Neural-network predictions

ML-HSEsol run on SrCa2Ti3N6 (P21/c, monoclinic) finished: ε(0) = 21.9
ML-DFT (r2SCAN) run on ZnAlPS (Pmm2, orthorhombic) finished: high-frequency dielectric constant = 6.47
ML-DFT (r2SCAN) run on LaPtIn (Pnma, orthorhombic) finished: resistivity ρ at 300 K = 62 μΩ·cm
ML-DFT (r2SCAN) run on a-Al2O3/crystalline AlV interface (remark: a learned potential made the glass; this method failed a lab check) finished: effective metal work function = 3.78 eV
ML-r²SCAN+D3 run on a-As30Ge10Se52S8 (remark: a learned potential made the glass) finished: formation energy E_f = -0.07 eV atom⁻¹
ML-HSE06 + SOC run on AlxGa1−xSb (x = 0.75)/GaAs1−xSbx (x = 0.4375) heterojunction (substrate: GaSb(001)) (remark: this method failed a lab check) finished: valence-band offset (Al0.75Ga0.25Sb minus GaAs0.5625Sb0.4375) = -0.22 eV
ML-r²SCAN+rVV10 with HSE06 band edges run on Cu(001)/TiO2(001) (anatase structure) stack finished: Ec − EF at the interface = 0.16 eV
ML-DFT (r2SCAN) run on Zr (P6/mmm), dilute Zn solute finished: heat of solution with respect to the pure elemental solute = -0.12 eV